{"compound": "Cs₂KRb₂F₇ (cesium potassium rubidium fluoride)", "space_group": "#2", "method": "ML-hybrid DFT (HSE06)", "electronic permittivity": 2.14}
{"compound": "Ca₃Fe₄O₉ (calcium iron oxide)", "space_group": "#35", "method": "ML-DFT (r2SCAN)", "mean electron mass [electron masses]": 17.6}
{"compound": "SrSnO₃ (strontium tin oxide)", "space_group": "#62", "system": "(121) facet", "method": "an ML model of the study of adsorption in HSE06+D4 (starting from r2SCAN's structures)", "adsorption energy of F by HSE06+D4 [eV]": 0.26}
{"compound": "SrSi₆N₈", "space_group": "#44", "system": "nitrogen monovacancy", "method": "ML-r2SCAN with HSE06 band edges", "remark": "further charges may be stable", "transition level above valence band (+1/0) [eV]": 3.47}
{"compound": "Ca-In-Bi-Au compound Ca₃In₆BiAu₈", "space_group": "#225", "method": "ML-DFT (r2SCAN)", "predicted band gap [eV]": 0.00}
{"compound": "Fe(110)/1L-InSe", "method": "ML-r2SCAN+rVV10", "unrelaxed work of separation [J/m²]": 2.31}
{"compound": "Td-WTe₂/1L-PtSe₂", "method": "ML-r2SCAN+rVV10", "unrelaxed work of separation [J/m²]": 0.27}
{"compound": "V₃Se₂S₂", "space_group": "#12", "method": "ML-DFT (r2SCAN)", "shear modulus [GPa]": 53}
{"compound": "glassy Si₀.₆₁Al₀.₃Ti₀.₀₉O₁.₅₄N₀.₂₁", "method": "an ML model of a learned potential", "density [g/cm³]": 2.54}
{"compound": "NaGeAs", "space_group": "#186", "method": "ML-DFT (r2SCAN)", "bulk modulus [GPa]": 39.6}
{"compound": "Cu6Pd4Pt9", "space_group": "Fm-3m", "method": "ML-DFT (r2SCAN)", "remark": "without LO-TO splitting", "top optical phonon [cm⁻¹]": 239}
{"compound": "P63/mmc Tm(0001) on I-42m Cu2ZnSiTe4(001)", "method": "ML-r2SCAN+rVV10 with HSE06 band edges", "remark": "this method failed a lab check; 4f levels left out", "electron barrier [eV]": 0.56}
{"compound": "Ba2B2O5", "space_group": "P-1", "method": "ML-DFT (r2SCAN)", "electronic permittivity": 2.84}
{"compound": "(010) Mn₄Cu₄AsPO₁₈ surface", "space_group": "#8", "system": "from the bulk band edges", "method": "ML-r2SCAN+U", "ionization potential [eV]": 6.87}
{"compound": "AgHg₂AlTe₄ (silver mercury aluminum telluride)", "space_group": "#121", "method": "ML-r2SCAN+rVV10", "mean lattice thermal conductivity with one isotope of each element at 300 K by the Boltzmann equation in r2SCAN [W/(m K)]": 0.53}
{"compound": "Al0.0625Ga0.9375As0.1875Sb0.8125/In0.125Ga0.875Sb on InP(001)", "method": "ML-HSE06 + spin-orbit coupling", "remark": "this method failed a lab check", "electron barrier from the first layer into the second [eV]": 0.03}
{"compound": "Cs₂NaFeCl₆ (cesium sodium iron chloride)", "space_group": "#225", "system": "at a temperature of 300 K", "method": "ML-r2SCAN+U+rVV10", "isotopically pure lattice thermal conductivity [W/(m K)]": 1.03}
{"compound": "Sr₆La₃Cu₈FeO₂₂", "space_group": "#10", "method": "ML-r2SCAN+U", "bulk modulus [GPa]": 141}
{"compound": "Y₃Mn₅GaB₃O₁₉", "space_group": "#19", "method": "ML-r2SCAN+U", "energy of formation [eV per atom]": -2.72}
{"compound": "glassy Ga₁₁Si₂₇Se₆₂ (at.%)", "method": "ML-r2SCAN+rVV10", "remark": "a learned potential made the glass", "Young's modulus [GPa]": 19.3}
{"compound": "V₃B₂(110) deposited on Lu₂WO₆(100)", "method": "ML-r2SCAN+rVV10 with HSE06 band edges", "remark": "this method failed a lab check", "electron barrier [eV]": 0.50}
{"compound": "Li₄Hf₅Mn₃O₁₆ (lithium hafnium manganese oxide)", "space_group": "#8", "method": "ML-r2SCAN+U", "predicted band gap [eV]": 1.09}
{"compound": "Ni", "space_group": "#194", "system": "dilute-limit Rh incorporation", "method": "ML-DFT (r2SCAN)", "heat of solution from its element [eV]": 0.14}
{"compound": "glassy (MgO)₀.₆₀₅(SiO₂)₀.₃₁₄(Y₂O₃)₀.₀₈₁", "method": "an ML model of a learned potential", "density [g/cm³]": 3.28}
{"compound": "KHg₃Os₄O₁₂ (potassium mercury osmium oxide)", "space_group": "#204", "system": "(301) facet", "method": "ML-DFT (r2SCAN)", "surface energy [J/m²]": 1.10}
{"compound": "(001) Ac₃Hf₃V₄P₂N₁₀ surface", "space_group": "#5", "method": "an ML model of the study of adsorption in HSE06 (starting from r2SCAN's structures)", "adsorption energy of H by HSE06 [eV]": -0.68}
{"compound": "Hf(0001)/1L-SnS₂", "method": "ML-r2SCAN+rVV10 with HSE06 band edges", "remark": "this method failed a lab check", "electron barrier [eV]": 1.11}
{"compound": "CaGeSiO₅", "space_group": "#15", "method": "ML-DFT (r2SCAN)", "electronic permittivity": 3.27}
{"compound": "KLaO₂(10-14) on a Ba₃SiO₅(001) substrate", "method": "ML-r2SCAN+rVV10", "remark": "this method failed a lab check", "work of separation [J/m²]": 0.76}
{"compound": "NdMoO₄Br", "space_group": "#2", "system": "nitrogen atom occupying an oxygen lattice site", "method": "ML-hybrid DFT (HSE06)", "remark": "further charges may be stable; 4f levels left out", "transition level above valence band (+1/0) [eV]": 0.48}
{"compound": "InₓGa₁₋ₓAs (x = 0.5625)–AlAs₁₋ₓSbₓ (x = 0.625) heterointerface on a (110) InAs substrate", "method": "ML-HSE06 + spin-orbit coupling", "remark": "this method failed a lab check", "electron barrier from the first layer into the second [eV]": 1.31}
{"compound": "HfSiS/1L-Bi₂Se₃", "method": "ML-r2SCAN+rVV10 with HSE06 band edges", "remark": "this method failed a lab check", "electron barrier [eV]": -0.56}